Machine-learning estimates, not calculations

formula  functional  remark  ideal work of separation [J/m^2]
V8N (100) [P42/mnm]/Ti5Si4 (001) [P41212] interface  surrogate r2SCAN+rVV10  -  4.51
NiB (110) [Cmcm]/WSe2 (0001) [P63/mmc] interface  surrogate r2SCAN+rVV10  this method failed a lab check: work of separation  0.95
W (100) [Pm-3n]/Ta2C (0001) [P-3m1] interface  surrogate r2SCAN+rVV10  -  5.94
ZrSiO4 (100) [I41/amd]/CuGaS2 (101) [I-42d] interface  surrogate r2SCAN+rVV10  -  0.64
RuSi (100) [P213]/Na2O (111) [Fm-3m] interface  surrogate r2SCAN+rVV10  -  0.93
Fm-3m BaF2(111) on F-43m ZnS(111)A  surrogate r2SCAN+rVV10  -  0.54
Pd2B (010) [Pnnm]/Ni3Si (100) [Pm-3m] interface  surrogate r2SCAN+rVV10  -  3.87
RhSi (100) [P213]/Zr (0001) [P63/mmc] interface  surrogate r2SCAN+rVV10  -  3.97